triclinic Ca₆Sn₃TeS₁₄ [#2] / ML-r²SCAN and r²SCAN+rVV10 / static permittivity 14.9
monoclinic RhPd₃B₂ [#12] / ML-DFT-r2SCAN / plasma frequency 4.31 eV
orthorhombic HfZn₂Al₃ [#65] / ML-DFT-r2SCAN / plasma frequency 5.16 eV
monoclinic BaSr₂MgCl₈ [#14], (111) surface / ML-r²SCAN+rVV10 / ionization potential 7.35 eV
tetragonal In₁₆Ag₇Te₂₈As₄Pd₈Au [#121] / ML-r²SCAN+rVV10 / plasma frequency 1.45 eV
amorphous Al₂O₃-TiO₂ (molar ratio 66.7:33.3) / ML-r²SCAN+rVV10 (remark: a learned potential made the glass) / formation energy -3.25 eV/atom
monoclinic PtN₂Se₂ [#12], V_Se / ML-DD-RSH-CAM (remark: further charges may be stable) / transition level above valence band (0/-1) 1.58 eV
orthorhombic Ti₂Mn₄GeBi₂O₁₅ [#55] / ML-r²SCAN+U and HSE06 / static permittivity 26.4
Ra2PtThO6 [P1], Pt vacancy, in the growth that favours it most / ML-r²SCAN with HSE06 band edges (remark: further charges may be stable) / formation energy with Fermi level in mid gap 1.06 eV
amorphous Al0.9Hf0.1O1.55 on Si / ML-r²SCAN with hybrid band edges (remark: a learned potential made the glass; this method failed a lab check) / electron barrier 1.61 eV
Bi3TeO6 [P-3m1] / ML-r²SCAN+rVV10 / bulk modulus 59 GPa
orthorhombic AcLaHf₂O₇ [#33] / ML-DFT-r2SCAN / energy of formation -3.82 eV per atom